# Surrogate-model predictions

TaFeZrO₆ (space group P4₂nm, #102), evaluated at temperature T = 300 K; ML-DFT-r2SCAN; isotopically pure lattice thermal conductivity: 5.7 W/mK
GaBiO₃ (space group P6₃cm, #185), evaluated at temperature T = 300 K; ML-DFT-r2SCAN; isotopically pure lattice thermal conductivity: 4.3 W/mK
TaCa₃Ba₂PO₁₀ (space group P-1, #2), evaluated at temperature T = 300 K; ML-DFT-r2SCAN; isotopically pure lattice thermal conductivity: 1.53 W/mK
GaAlCaTe₄ (space group Fddd, #70), evaluated at temperature T = 300 K; ML-r2SCAN+rVV10; isotopically pure lattice thermal conductivity: 1.24 W/mK
PtLa₆O₁₂ (space group R-3, #148), evaluated at temperature T = 300 K; ML-DFT-r2SCAN; isotopically pure lattice thermal conductivity: 3.2 W/mK
In₂SiTe₃ (space group Cc, #9), evaluated at temperature T = 300 K; ML-r2SCAN+rVV10; isotopically pure lattice thermal conductivity: 0.46 W/mK
ScB₃S₆ (space group Pm, #6), evaluated at temperature T = 300 K; ML-DFT-r2SCAN; isotopically pure lattice thermal conductivity: 6.1 W/mK
Cr6As3Se8S4I3 (space group P-1), at 300 K; ML-r2SCAN+U; isotopically pure lattice thermal conductivity: 2.52 W/mK
V₂CdCs₂O₆Cl₂ (space group Cm, #8), evaluated at temperature T = 300 K; ML-DFT-r2SCAN; isotopically pure lattice thermal conductivity: 0.66 W/mK
Na₂CsBN₂ (space group I4/mmm, #139); ML-DFT-r2SCAN; isotope-pure κph at T = 300 K, averaged over directions (BTE, r2SCAN): 2.57 W/mK
BaSiSe₂S (space group Pnma, #62); ML-r2SCAN+D4; isotope-pure κph at T = 300 K, averaged over directions (BTE, r2SCAN): 1.09 W/mK
Li2Si2S5 (space group Pbcn); ML-DFT-r2SCAN; isotope-pure κph at T = 300 K, averaged over directions (BTE, r2SCAN): 2.58 W/mK
AgAl5Se8 (space group C2), at 300 K; ML-DFT-r2SCAN; isotopically pure lattice thermal conductivity: 2.74 W/mK
Ga₂InTe₃ (space group C2/m, #12); ML-r2SCAN+rVV10; isotope-pure κph at T = 300 K, averaged over directions (BTE, r2SCAN): 3.8 W/mK
Mn₃OF₅ (space group C2/m, #12), evaluated at temperature T = 300 K; ML-r2SCAN+U; isotopically pure lattice thermal conductivity: 4.7 W/mK
MgCaBaSb₂ (space group P-1, #2), evaluated at temperature T = 300 K; ML-r2SCAN+rVV10; isotopically pure lattice thermal conductivity: 1.49 W/mK
La₄Tl₈K₄SeS₁₁ (space group Pm, #6), evaluated at temperature T = 300 K; ML-DFT-r2SCAN; isotopically pure lattice thermal conductivity: 0.62 W/mK
CaTeO₄ (space group Cmmm, #65), evaluated at temperature T = 300 K; ML-DFT-r2SCAN; isotopically pure lattice thermal conductivity: 18.7 W/mK
Ga₂LaP₃ (space group Cmc2₁, #36); ML-r2SCAN+rVV10; isotope-pure κph at T = 300 K, averaged over directions (BTE, r2SCAN): 5.3 W/mK
Bi₃Sc₂SbTe₉ (space group P6₃/mmc, #194); ML-r2SCAN+rVV10; isotope-pure κph at T = 300 K, averaged over directions (BTE, r2SCAN): 1.34 W/mK
InCdSbSe (space group P4₂/m, #84); ML-r2SCAN+rVV10; isotope-pure κph at T = 300 K, averaged over directions (BTE, r2SCAN): 2.06 W/mK
P₈WSeO₂₆ (space group P-1, #2); ML-DFT-r2SCAN; isotope-pure κph at T = 300 K, averaged over directions (BTE, r2SCAN): 2.11 W/mK
In₂CdTl₃Cs₃Te₁₀ (space group C222₁, #20), evaluated at temperature T = 300 K; ML-r2SCAN+rVV10; isotopically pure lattice thermal conductivity: 0.274 W/mK
La₅YO₁₄N₂ (space group P2, #3); ML-DFT-r2SCAN; isotope-pure κph at T = 300 K, averaged over directions (BTE, r2SCAN): 1.66 W/mK
Mo₆MnNa₇Br₂₁ (space group Cmc2₁, #36), evaluated at temperature T = 300 K; ML-r2SCAN+U+rVV10; isotopically pure lattice thermal conductivity: 0.47 W/mK
Na₂O₂ (space group Pnma, #62), evaluated at temperature T = 300 K; ML-DFT-r2SCAN; isotopically pure lattice thermal conductivity: 4.1 W/mK
Cu2ScGaO4 (space group P-3m1), at 300 K; ML-DFT-r2SCAN; isotopically pure lattice thermal conductivity: 17.3 W/mK
AlNb4V3O16 (space group Pmm2), at 300 K; ML-r2SCAN+U; isotopically pure lattice thermal conductivity: 7.1 W/mK
MnRa₃O₅ (space group I4/mcm, #140), evaluated at temperature T = 300 K; ML-r2SCAN+U; isotopically pure lattice thermal conductivity: 1.04 W/mK
TaAl₃Mg₃Si₂O₁₄ (space group P321, #150), evaluated at temperature T = 300 K; ML-DFT-r2SCAN; isotopically pure lattice thermal conductivity: 3.6 W/mK
LiPO3 (space group R-3), at 300 K; ML-DFT-r2SCAN; isotopically pure lattice thermal conductivity: 14.7 W/mK
MoRaO₄ (space group Cmcm, #63), evaluated at temperature T = 300 K; ML-DFT-r2SCAN; isotopically pure lattice thermal conductivity: 1.52 W/mK